Surrogate-model predictions

formula  method  ideal work of separation (W_sep) [J m⁻²]
P63/mmc Zr2InN(0001) on Pm-3m MgAu(111)  surrogate r2SCAN+rVV10  3.11
AlF₃ (0001) (R3̄c)/RbHoSe₂ (101̄4) (R3̄m) stack  surrogate r2SCAN+rVV10  0.57
I4/mmm K2HgO2(001) on I-42m Ag2ZnSnS4(001)  surrogate r2SCAN+rVV10  0.58
Ir₃Ge₇ (100) (Im3̄m)/ScGe₂ (010) (Cmcm) stack  surrogate r2SCAN+rVV10  2.62